Machine-learning estimates, not calculations

According to ML-estimated r2SCAN+rVV10, Cmcm SnSe(010) on I41/a ZrGeO4(001) has a work of separation of 0.35 J/m².

At the ML-estimated r2SCAN+rVV10 level, orthorhombic Fe$_3$Al$_2$Si$_4$(021) grown on tetragonal Fe$_2$B(211) shows a work of separation of 3.99 J/m².

According to ML-estimated r2SCAN+rVV10, monoclinic TaSe$_3$(001) grown on tetragonal Nb$_5$Te$_4$(100) has a work of separation of 0.94 J/m².

At the ML-estimated r2SCAN+rVV10 level, trigonal TiTe$_2$(0001) grown on orthorhombic RuP$_2$(010) (remark: this method failed a lab check: work of separation) shows a work of separation of 0.52 J/m².